Surrogate-model predictions

| compound | functional | remark | work of separation [J m-2] |
|---|---|---|---|
| trigonal PtS₂(0001) with a CrB-type TaB(010) overlayer | ML-r2SCAN+rVV10 | this method failed a lab check: work of separation | 3 |
| tetragonal WB(001) with a monoclinic Pt₅Se₄(001) overlayer | ML-r2SCAN+rVV10 | - | 1.9 |
| Pm-3m HoTl(100) on P4/mmm TiAl(101) | ML-r2SCAN+rVV10 | - | 2.8 |
| tetragonal Mo₅Si₃(110) with an orthorhombic Mo₂C(101) overlayer | ML-r2SCAN+rVV10 | - | 4.2 |
| Fd-3m LiZn(100) on Fm-3m Co2MnSi(110) | ML-r2SCAN+rVV10 | - | 2.3 |
| Cmce Ga(001) on Fdd2 TiP2S6(100) | ML-r2SCAN+rVV10 | this method failed a lab check: work of separation | 0.4 |
| cubic YH₂(111) with an orthorhombic Y₄C₅(010) overlayer | ML-r2SCAN+rVV10 | - | 2.4 |
| monoclinic Ni₃Sn₄(100) with a tetragonal Nb₃B₂(100) overlayer | ML-r2SCAN+rVV10 | - | 4 |
| P-4m2 AlInP2(001) [zincblende (100)] on Pm-3m SrTiO3(100) | ML-r2SCAN+rVV10 | - | 1.2 |
| trigonal HfS₂(0001) with a tetragonal Ir₃Si(001) overlayer | ML-r2SCAN+rVV10 | this method failed a lab check: work of separation | 1.2 |
| hexagonal CaP(101̄0) with an orthorhombic BaTiO₃(010) overlayer | ML-r2SCAN+rVV10 | - | 1.3 |
| cubic OsSi(110) with a C40 TaGe₂(101̄0) overlayer | ML-r2SCAN+rVV10 | this method failed a lab check: work of separation | 3.6 |